Machine-learning estimates, not calculations

ML-estimated HSE06 gives tin replacing a hafnium atom beside iron replacing a hafnium atom in HfO2 [Pca21] a binding energy, neutral complex from neutral partners of 0.09 eV. surrogate HSE06 gives F at a C site paired with a F atom occupying a Si site in 4H-SiC a binding energy in the neutral charge state of 5 eV. ML-predicted HSE06 predicts that a Ga atom occupying a Zr site next to a Na atom at an interstitial site in monoclinic ZrO2 has a binding energy, neutral complex from neutral partners of 5.16 eV. ML-HSE06 gives a complex of an extra, interstitial Co atom and an extra, interstitial H atom in diamond cubic Si [Fd-3m] (remark: shallow levels aren't counted) a transition level above valence band (+2/0) of 0.06 eV.